Predictions of a model fitted to DFT (not simulated directly):

ML-r²SCAN+rVV10 run on CsLiS (space group Cmcm), at 300 K finished: kL (no isotope scattering) = 1.68 W m⁻¹ K⁻¹
ML-DFT (r2SCAN) run on FeInO₆Zn₃ (space group R3m) finished: mean κ_lat at 300 K with no phonon–isotope scattering (r2SCAN phonon BTE) = 24.8 W m⁻¹ K⁻¹